ML estimates for real and hypothetical materials (not simulated directly):

| crystal | space group | functional | plasma frequency along the direction where it is highest [eV] |
|---|---|---|---|
| Rh2Au3 | Pccn, orthorhombic | ML-r2SCAN | 4.65 |
| Nb8BiGe5 | I-4, tetragonal | ML-r2SCAN | 2.13 |
| ordered Ta0.5Nb2.5Rh | R-3m, rhombohedral | ML-r2SCAN | 3.99 |
| TaSb | P63/mmc, hexagonal | ML-r2SCAN | 3.31 |
| Hf2Rh3Pd3 | Pmmm, orthorhombic | ML-r2SCAN | 4.88 |
| Zr3Ir7As4 | C2/m, monoclinic | ML-r2SCAN | 2.88 |
| N2Sr4Mn3F2 | I4/mmm, tetragonal | ML-r2SCAN+rVV10 | 2.58 |
| LaPt2Si | P4/mmm | ML-r2SCAN | 4.83 |
| Zr2RhGe2 | C2/m, monoclinic | ML-r2SCAN | 3.13 |
| La8Zn3Cu7Ag | I4/mmm, tetragonal | ML-r2SCAN | 3.26 |
| YCu2AuGe | P4/nmm, tetragonal | ML-r2SCAN | 5.48 |
| FeIr3Rh11W3 | R3 | ML-r2SCAN | 3.41 |